Neural-network predictions (not first-principles results):

| compound | space group | case | method | defect formation enthalpy ΔH_f [eV] |
|---|---|---|---|---|
| Ba2Mn4Co3B6O24 | Cmce | neutral O vacancy, O-rich | ML-r2SCAN+U | 1.8 |
| Mn3MoN | Pm-3m | neutral vacancy on the nitrogen sublattice, N-rich growth conditions | ML-r2SCAN meta-GGA | 1.5 |
| Sc3LaO6 | Ia-3 | neutral vacancy on the oxygen sublattice, O-rich growth conditions | ML-r2SCAN meta-GGA | 6.5 |
| MoBa3N4 | Pbca | neutral vacancy on the nitrogen sublattice, N-rich growth conditions | ML-r2SCAN meta-GGA | 2.9 |
| Rh5S6 | P-31c | neutral vacancy on the rhodium sublattice, Rh-rich growth conditions | ML-r2SCAN meta-GGA | 1.1 |
| Y2ZnGa3 | Pmm2 | neutral Y vacancy, Y-rich | ML-r2SCAN meta-GGA | 3.5 |
| Pb2Au2Ho | I4/mmm | neutral vacancy on the lead sublattice, Pb-rich growth conditions | ML-r2SCAN meta-GGA | 0.5 |
| Ti17CN10 | C2/m | neutral vacancy on the nitrogen sublattice, N-rich growth conditions | ML-r2SCAN meta-GGA | 3.9 |
| CeSiGa | Pnma | neutral vacancy on the gallium sublattice, Ga-rich growth conditions | ML-r2SCAN meta-GGA | 1.4 |
| Ag2HgGeTe4 | I-42m | neutral Hg vacancy, Hg-rich | ML-r2SCAN+rVV10 | 0.9 |
| In3MgBa4 | I4/mmm | neutral vacancy on the indium sublattice, In-rich growth conditions | ML-r2SCAN meta-GGA | 0.9 |
| IrZnNd4 | F-43m | neutral vacancy on the iridium sublattice, Ir-rich growth conditions | ML-r2SCAN meta-GGA | 2.7 |
| Ba2YGeSe5 | Cmc21 | neutral Ba vacancy, Ba-rich | ML-r2SCAN+rVV10 | 5.8 |
| Y4Si2O7S3 | I41/amd | neutral vacancy on the silicon sublattice, Si-rich growth conditions | ML-r2SCAN meta-GGA | 8.9 |
| ZnCaCs6Te7S4 | Iba2 | neutral vacancy on the sulfur sublattice, S-rich growth conditions | ML-r2SCAN+rVV10 | 1.0 |
| TaAsO5 | C2 | neutral O vacancy, O-rich | ML-HSE06 hybrid DFT | 1.9 |